In place of calculations or measurements, all entries below give a machine-learned model's estimate of what the named method would yield. Some random noise has been added.

According to surrogate HSE06, the attachment energy (one extra neutral interstitial joining a neutral cluster, positive if bound) for B at an interstitial site held at a complex of one vacancy and one P on adjoining lattice sites in Si equals about 6.6 eV.
Modelling the Ca_Ge substitutional defect directly beside the Ba-on-Si substitution in SiGe, ordered as zinc blende (the real alloy is random) with surrogate HSE06, one finds that the neutral binding energy (referenced to the two isolated neutral defects, positive if pairing is favoured) is 2.2 eV.
The surrogate HSE06 data give the binding energy (energy released when two neutral defects form a neutral pair) for the nearest-neighbour configuration of one Ta atom in an interstitial position and Ag at a site normally held by Si in SiGe, ordered as zinc blende (the real alloy is random) as 1.9 eV.
When the first-neighbour pair formed by Hf at a site normally held by Ge and the Si_Ge substitutional defect in Ge is treated with surrogate HSE06, the defect binding energy (pair and separate parts all uncharged, positive means bound) is about 0.1 eV.
Using surrogate HSE06, we find that the binding energy (separated minus paired, all defects neutral) for the Zr interstitial adjacent to Mn substituting for Ge in Ge is about 2.3 eV.
If surrogate HSE06 is used for a pair of adjacent defects in SiGe comprising Zr occupying one Si site and an extra Zr atom between lattice sites, the resulting binding energy (cost of moving the two defects far apart, all species neutral) is 1.4 eV.
According to surrogate HSE06, the total association energy (energy released when the vacancy and all dopants come together, all species neutral) for a vacancy whose nearest neighbours include two P and one B in Si equals about 3.9 eV.
In this work, the neutral binding energy (referenced to the two isolated neutral defects, positive if pairing is favoured) for interstitial Au and substitutional Pd on neighbouring sites in silicon at the surrogate HSE06 level is about 2.56 eV.
Next is the first-neighbour pair formed by a single Cu atom replacing Si and Cr substituting for Si in SiGe (remark: all defects neutral), where surrogate HSE06 puts the defect-pair binding energy at about 0.8 eV.
The surrogate HSE06 data give the pair binding energy for the nearest-neighbour configuration of a single Pt atom replacing Ge and substitutional Ca in Ge (Fd-3m) (remark: all defects neutral) as 1.3 eV.
If surrogate HSE06 is used for the defect in germanium made by adding interstitial W to a monovacancy with one Sn substituted in its first shell, the resulting trap binding energy (last interstitial only, all species neutral, positive if trapped) is about 2.7 eV.
What does surrogate HSE06 give for the defect-pair binding energy of one Li atom in place of a host Si atom next to interstitial N in silicon (remark: all defects neutral)? 2.3 eV.
This section concerns SiGe, ordered as zinc blende (the real alloy is random) in which a single Si vacancy has captured the Cr interstitial, whose neutral-pair binding energy in surrogate HSE06 is 2.6 eV.
We consider Nb on the Si sublattice and the Ga-on-Si substitution on neighbouring sites in silicon, for which the surrogate HSE06 defect binding energy (pair and separate parts all uncharged, positive means bound) is about 1.0 eV.
